Zr₅Ra₄ (No. 193) was studied in ML-r²SCAN, where its interband ε2 (3 eV) equals 11.